# Machine-learning estimates for known or invented materials

With an ML model of a learned potential, we obtain for amorphous silicon-selenium-sulfur (15 at.% Si, 69 at.% Se and 16 at.% S) a density of 3.30 g/cm³. With ML-r2SCAN+rVV10, we obtain for Cl10 O1 Rb4 Ru2 (I4/mmm) (at T = 300 K) an isotopically pure lattice thermal conductivity of 0.64 W/(m K). With ML-GGA-PBEsol, we obtain for the (001) surface of Hf3FePt12 (P4/mmm) a surface energy of 2.33 J/m². With ML-r2SCAN meta-GGA, we obtain for Co2 Mg1 Sc2 (P4/mbm) a formation energy of -0.10 eV per atom. With ML-r2SCAN+rVV10, we obtain for a neutral silicon vacancy defect (Vac_Si) in Bi4 Se7 Si1 (P-3m1) (silicon chemical potential at its upper limit) a formation energy of 0.21 eV. Calculations on the (201) surface plane of Po1 Rh1 Zr1 (Pnma) with ML-r2SCAN+rVV10 yield a work function of 3.89 eV. Calculations on In0.875Al0.125As/In0.625Al0.375As0.75P0.25 on InP(001) with ML-HSE06 + spin-orbit coupling (remark: this method failed a lab check) yield a hole barrier from the first layer into the second of 0.31 eV. Calculations on the Al0.125Ga0.875P0.625Sb0.375–Ga0.375In0.625P heterointerface, strained to GaAs (001) with ML-HSE06 + spin-orbit coupling (remark: this method failed a lab check) yield an electron barrier from the first layer into the second of -0.31 eV. Calculations on Mg3Al on amorphous Al2O3 with ML-r2SCAN meta-GGA (remark: a learned potential made the glass) yield a unrelaxed work of separation of 1.63 J/m². With ML-r2SCAN+U, we obtain for Ni1 O24 P6 Ti3 V2 (R3) a bulk modulus of 139 GPa. With ML-r2SCAN meta-GGA, we obtain for Cd1 Mg3 Se3 Te1 (P-1) a shear modulus of 14.9 GPa. With ML-HSE06 on a learned potential's paths, we obtain for N migration by the vacancy mechanism in K2PO2N (Cmcm) (charge: 2, path: the easiest) a migration barrier of 1.42 eV.